Estimated by a model fitted to DFT

ML-r2SCAN+rVV10 gives the tetragonal Ni2B(211)/orthorhombic CrSBr(001) interface (remark: this method failed a lab check: work of separation) a work of separation (WoS) of 0.37 J/m^2.